crystal	symmetry	system	method	remark	result
Ba2InSi	Amm2, #38	-	ML-DFT-r2SCAN	-	estimated energy band gap 0.00 eV
Sr (001)–MoO2 (010) (tugarinovite structure) interface	-	-	ML-r2SCAN+rVV10	this method failed a lab check	work of separation W_sep 2.10 J m-2
Os2Pd3	I4/mmm	(101) surface	ML-DFT-r2SCAN	-	surface formation energy 2.17 J m-2
SrCa2MnF8	Pmmm, #47	-	ML-DFT-r2SCAN	-	formation energy from the elements -3.83 eV atom⁻¹